C6H10O (P2_12_12_1) / ML-r2SCAN+rVV10 / static dielectric constant ε_0: 3.6
Al1 La1 Ni4 (Cmmm), (131) surface plane / ML-DFT-r2SCAN / surface energy per unit area: 1.7 J m⁻²
Sr0.5Pb0.5HfO3/CaSnO3 on KTaO3(001) / an ML model of a dielectric-dependent hybrid+SOC (remark: this method failed a lab check) / VBO (first layer relative to the second layer): 1.5 eV
Fd-3m MgSc2S4(100) on Fd-3m Ge(111) / ML-r2SCAN+rVV10 with HSE06 band edges / VBO (film relative to the substrate): -2.0 eV
Pd3Sn on InAlAs2(001) / ML-r2SCAN with HSE06 band edges (remark: this method failed a lab check) / n-type SBH: 0.6 eV
O8 Ra4 Rh1 Ta1 (Cmmm), (110) surface plane, from the bulk band edges / ML-DFT-r2SCAN / IP: 2.6 eV
Ba1 Na2 S2 (P-1) / ML-r2SCAN+rVV10 / m_h: 2.1 m0
Al2 Ba1 O4 (P2_1/c) / ML-DFT-HSE06 / ε_inf: 2.8
In1 K1 Mg1 S3 (Cmcm), sulfur vacancy migration, ion charge: -2, path: the easiest / ML-r2SCAN+rVV10 on a learned potential's paths / migration barrier: 0.8 eV
Sc2MgRh4In (P4/mmm) / ML-DFT-r2SCAN / formation energy from the elements: -0.9 eV/atom
Ir1 Sb1 V14 (P4/mmm) / ML-DFT-r2SCAN / shear modulus G: 58 GPa
interface between VZr and a-Al2O3 / ML-DFT-r2SCAN (remark: a learned potential made the glass; this method failed a lab check) / Φ_m,eff: 3.6 eV
stack with a mixed oxide of scandium (75%) and tungsten (25%) between amorphous SiO2 and amorphous HfO2 / ML-DFT-r2SCAN (remark: a learned potential made the glass; this method failed a lab check; the HfO2 is largely crystalline) / Vth change: -0.12 V
non-crystalline H52Y24Zr22N2 (2.214 g/cc) / ML-DFT-r2SCAN (remark: a learned potential made the glass) / static dielectric constant: 16
Ir3 Nb1 Zr4 (I4/mcm), (411) surface plane / ML-DFT-r2SCAN / r²SCAN ΔE_ads(H): -1.2 eV
Ac2 Cu1 Te4 Tl3 (R-3m), neutral tellurium-site vacancy (VTe), Te-rich limit / ML-DFT-r2SCAN / energy of formation: 3.6 eV
Ag2 Cr1 O5 (Cmcm), (010) surface plane / ML-DFT-r2SCAN / work function Φ: 6.5 eV
Mg2RhAl6 (P-3m1) / ML-DFT-r2SCAN / shear modulus G: 30 GPa
Al4 Cd1 O1 P4 (R3m), phosphorus-site vacancy (VP) / ML-r2SCAN with HSE06 band edges (remark: further charges may be stable) / (+1/0) level relative to the valence band maximum: 1.7 eV
Ca1 Ge4 La2 Ru3 Sr2 (P2_1/m) / ML-DFT-r2SCAN / formation energy from the elements: -0.6 eV/atom
tetragonal Ti5Te4(110) contact to tetragonal boron phosphate (100) / ML-r2SCAN+rVV10 with HSE06 band edges (remark: this method failed a lab check) / n-type SBH: 1.8 eV
O5 Pb1 Sn3 (P2_1), interstitial nickel (Ni(i)) / an ML model of the study of a defect (r2SCAN, against HSE06's band edges) (remark: further charges may be stable) / E_form (mid-gap Fermi level, growth conditions favoring the defect): 1.8 eV
Hf2 Mg1 S6 Yb1 (C2/m) / ML-r2SCAN, without spin-orbit coupling, over all directions / electron band mass: 0.8 m0
As1 F1 O4 V1 (Cm) / ML-r2SCAN+U / estimated bandgap energy: 1.4 eV
non-crystalline Si0.45Al0.43Ta0.12O1.3N0.37 / ML-DFT-r2SCAN (remark: a learned potential made the glass) / formation energy: -2.5 eV/atom
Ca3 Pb1 Se4 (I4/mmm) / ML-DFT-r2SCAN / ε_∞ (r2SCAN): 7.3
amorphous Te73Ta27 oxide / ML-r2SCAN+rVV10 (remark: a learned potential made the glass) / E: 57 GPa
non-crystalline Al2O3–TiO2–HfO2–Ta2O5 (33.3 mol% Al2O3, 51.7 mol% TiO2, 12.2 mol% HfO2, 2.7 mol% Ta2O5) / ML-r2SCAN+rVV10 (remark: a learned potential made the glass) / E: 143 GPa
Ta6Sn2O (P-3m1), (10-11) surface / ML-DFT-r2SCAN / work function Φ: 4.2 eV
BiGe4Te5 (Immm) / ML-r2SCAN+rVV10 / compression modulus: 52 GPa
Al1 Ca1 Cu1 Pd1 (R3m) / ML-DFT-r2SCAN / formation energy from the elements: -0.5 eV/atom
Ca7 Ge4 Sr1 (Cmce), titanium-for-germanium substitution (TiGe) / ML-DFT-HSE06 (remark: further charges may be stable) / (0/-1) level relative to the valence band maximum: 0.6 eV